Zn2Cr2Ga2IrRh [P4mm]
functional: ML-r2SCAN meta-GGA
predicted band gap: 0.00 eV

VS2–GaS monolayer interface
functional: ML-r2SCAN+rVV10
unrelaxed separation energy per unit area: 0.26 J m-2

bcc tungsten, single iron impurity atom
functional: ML-r2SCAN meta-GGA
solution energy relative to the elemental solute: 0.96 eV

La5IrAg2 [Pbam]
functional: ML-r2SCAN meta-GGA
free-carrier plasma frequency: 2.18 eV

TiBiPd26Se6 [P-3m1]
functional: ML-r2SCAN+rVV10
remark: without LO-TO splitting
maximum zone-center phonon frequency (no LO-TO splitting): 240 cm⁻¹

F-43m InAs(110) on P-3m1 CaMg2Sb2(0001)
functional: ML-r2SCAN+rVV10 with HSE06 band edges
valence-band offset (film minus the substrate): -0.33 eV

HgZnS2 [P-4m2], interstitial Mg, in the growth that favours it most
functional: ML-r2SCAN with HSE06 band edges
remark: further charges may be stable
defect formation energy at mid-gap: 1.32 eV

amorphous Al-Ti-Hf-O (cation ratio Al:Ti:Hf = 70:18:12)
functional: ML-r2SCAN+rVV10
remark: a learned potential made the glass
ΔE_form: -3.31 eV per atom

SiAg4PbSe6 [P-1]
functional: ML-r2SCAN+rVV10
average linear thermal expansivity at T = 300 K: 16.1 ppm/°C

AlGaSb2(001)/LaTe interface
functional: ML-r2SCAN with HSE06 band edges
remark: this method failed a lab check
n-SBH: 0.49 eV

CsCa4CrN5 [P-1]
functional: ML-r2SCAN meta-GGA
average linear thermal expansivity at T = 300 K: 12.4 ppm/°C

Mg6Cd9Ga2O16 [R-3m]
functional: ML-r2SCAN meta-GGA
shear modulus μ: 62 GPa

HfRhCu2(110) slab [F-43m]
functional: ML-r2SCAN meta-GGA
electron work function: 4.35 eV

Rb5Li15Ga4O16 [Pbca]
functional: ML-r2SCANh
static dielectric constant: 10.1

SrZrO3/PbSn0.5Ti0.5O3 interface, (001) orientation, at the in-plane lattice constant of KTaO3
functional: an ML model of a dielectric-dependent hybrid + SOC
remark: this method failed a lab check
conduction-band offset (second layer minus the first layer): -1.46 eV

Zr2Zn2Sn [Cmmm]
functional: ML-r2SCAN meta-GGA
free-carrier plasma frequency: 3.13 eV